Surrogate-model predictions

KBiS₂(101̄4) (R3̄m)/BaTiO₃(210) (P4mm) interface by ML-predicted r2SCAN+rVV10 → work of separation 1.1 J/m²
TaAs(001) (I4₁md)/Cu₃NbSe₄(100) (P4̄3m) interface by ML-predicted r2SCAN+rVV10 (remark: this method failed a lab check: work of separation) → work of separation 0.6 J/m²
WB(001) (I4₁/amd)/LaN(100) (Fm3̄m) interface by ML-predicted r2SCAN+rVV10 (remark: this method failed a lab check: work of separation) → work of separation 1.6 J/m²
Ta₂N(0001) (P3̄1m)/WC(101̄0) (P6̄m2) interface by ML-predicted r2SCAN+rVV10 → work of separation 6.4 J/m²
Pd₃B(010) (Pnma)/Ca₂Si(001) (Pnma) interface by ML-predicted r2SCAN+rVV10 (remark: this method failed a lab check: work of separation) → work of separation 2.4 J/m²
P-3m1 TiTe2(0001) on P-6m2 MoP(10-11) by ML-predicted r2SCAN+rVV10 → work of separation 1.2 J/m²
P-3m1 TiTe2(0001) on P4/mmm FePd(101) by ML-predicted r2SCAN+rVV10 → work of separation 1.3 J/m²
MgPd(110) (Pm3̄m)/Te₂SO₇(010) (Pmn2₁) interface by ML-predicted r2SCAN+rVV10 (remark: this method failed a lab check: work of separation) → work of separation 0.6 J/m²
Y₃Ge₅(011) (Fdd2)/LaSF(001) (P4/nmm) interface by ML-predicted r2SCAN+rVV10 (remark: this method failed a lab check: work of separation) → work of separation 1 J/m²
Ge₂ON₂(110) (Cmc2₁)/InN(101̄0) (P6₃mc) interface by ML-predicted r2SCAN+rVV10 → work of separation 2 J/m²
Im-3m Fe(100) on Pm-3m Cu3Au(100) by ML-predicted r2SCAN+rVV10 → work of separation 3.4 J/m²
Al(111) (Fm3̄m)/NdBO₃(100) (Pnma) interface by ML-predicted r2SCAN+rVV10 (remark: this method failed a lab check: work of separation) → work of separation 1.1 J/m²
Zn(0001) bonded to Ta₂O₅(100) (B-type pentoxide type) by ML-predicted r2SCAN+rVV10 (remark: this method failed a lab check: a work of adhesion's change between two substrates) → work of separation 0.5 J/m²
P6222 TaGe2(10-10) on Pnma Cr3C(001) by ML-predicted r2SCAN+rVV10 → work of separation 4.8 J/m²
Sr(0001) (P6₃/mmc)/Ac₂O₃(011̄1) (P3̄m1) interface by ML-predicted r2SCAN+rVV10 (remark: this method failed a lab check: work of separation) → work of separation 0.8 J/m²
TiN(100) (Fm3̄m)/AgBr(110) (Fm3̄m) interface by ML-predicted r2SCAN+rVV10 (remark: this method failed a lab check: work of separation) → work of separation 0.8 J/m²